Surrogate-model predictions

Q: What does ML-estimated r2SCAN+rVV10 give for I41/amd BaCu2O2(100) on R-3m Ba3As2O8(0001)?
A: The interface separation energy is 0.89 J/m2.

Q: What does ML-estimated r2SCAN+rVV10 give for cubic Laves phase YRh₂(110) deposited on MgCu2-type HfMo₂(110)?
A: The interface separation energy is 5.58 J/m2.